Machine-learning estimates, not calculations

Task: estimate the ML-predicted HSE06 result for Ta_Zn-Ti_Zn in cubic ZnSe.
Answer: binding energy (positive if they attract) (Ta_Zn(+1) + Ti_Zn(+1) → Ta_Zn–Ti_Zn(+2)) -0.2 eV

Q: What does ML-HSE06 give for Ga_C-H_i in zinc-blende SiC?
A: The binding energy (positive if they attract) (Ga_C(+1) + H_i(+1) → Ga_C–H_i(+2)) is 0.41 eV.